Machine-learning estimates, not calculations

{"formula": "monoclinic HfO2", "sg": "P21/c", "case": "Ti on Hf's site next to interstitial H", "xc": "surrogate HSE06 hybrid DFT", "Eb for Fermi level at the conduction band minimum (energy cost of separating the pair) [eV]": -0.36}
{"formula": "bixbyite indium oxide", "case": "defect pair of a gallium-for-indium substitution and an arsenic-for-indium substitution", "xc": "surrogate HSE06 hybrid DFT", "Eb for Fermi level in the middle of the gap (energy cost of separating the pair) [eV]": 0.17}
{"formula": "4H-silicon carbide", "sg": "P63mc, no. 186", "case": "defect pair of a vanadium-for-silicon substitution and a vanadium-for-silicon substitution", "xc": "surrogate HSE06 hybrid DFT", "Eb for vanadium_Si′ + vanadium_Si× → (vanadium_Si–vanadium_Si)′ (energy cost of separating the pair) [eV]": 0.41}
{"formula": "diamond cubic Si", "sg": "Fd-3m", "case": "interstitial Co next to interstitial Cu", "xc": "surrogate HSE06 hybrid DFT", "Eb for Co_i• + Cu_i• → (Co_i–Cu_i)•• (energy cost of separating the pair) [eV]": -0.18}